Estimated by a model fitted to DFT

compound, functional, remark, W_sep [J m⁻²]
SrPd2(100)/NbSe2(0001), estimated r2SCAN+rVV10, -, 1.59
V(110) on top of TaN-terminated ε-TaN-structured TaN(0001), estimated r2SCAN+rVV10, "this method has passed no lab check, and failed one on pairs that react", 4.77
P6/mmm YB2(11-20) on Fm-3m SrO(100), estimated r2SCAN+rVV10, this method failed a lab check: work of separation, 1.11
P-3m1 Zr5Te6(10-11) on I-42d MgGeAs2(001), estimated r2SCAN+rVV10, this method failed a lab check: work of separation, 1.04
ThP(100)/TaTe4(100), estimated r2SCAN+rVV10, -, 0.96
SrTl(111)/Pt2Si(112), estimated r2SCAN+rVV10, -, 2.27
Cr(110) on top of MoSi2(001), estimated r2SCAN+rVV10, "this method has passed no lab check, and failed one on pairs that react", 4.03
PdSb2(111)/LaZn5(0001), estimated r2SCAN+rVV10, -, 2.28
AlP(110)/CaMg2Sb2(0001), estimated r2SCAN+rVV10, -, 0.91
Al(110)/Cu3Sn(001), estimated r2SCAN+rVV10, -, 1.78
Ni3Sn4(100)/NdCd(110), estimated r2SCAN+rVV10, -, 2.63
TaB2(10-12)/CsO(010), estimated r2SCAN+rVV10, this method failed a lab check: work of separation, 1.65
Hf5Al3N(10-10)/ilmenite-type CaSnO3(10-14), estimated r2SCAN+rVV10, this method failed a lab check: work of separation, 2.42
P42/mnm MoO2(100) on I4/mcm CuAl2(211), estimated r2SCAN+rVV10, -, 1.65
I4/mcm CuAl2(101) on P4/mbm Nb3Si2(110), estimated r2SCAN+rVV10, -, 3.76
Fd-3m SrPd2(100) on Pm-3m ScPt(111), estimated r2SCAN+rVV10, -, 2.45